Machine-learning estimates, not calculations

Rb2HgO2(110) (I4/mmm) on a Ba2ZnN2(001) (I4/mmm) substrate by ML-predicted r2SCAN+rVV10 → work of separation 0.7 J/m²
I-42d AgGaS2(101) on P4/nmm AgLaOS(001) by ML-predicted r2SCAN+rVV10 → work of separation 1.2 J/m²